Calculated results with some random noise added

Compound & Case & Functional & Remark & Binding energy (positive if they attract) (Fermi level at the conduction band's bottom) [eV] \\
\hline
α-Al2O3 & Mg_Al-V_Al pair & approximate HSE06 & Mg_Al–v_Al(-4) may not be converged; Mg_Al–v_Al can rearrange into a lower defect; v_Al can rearrange into a lower defect & -1.18 \\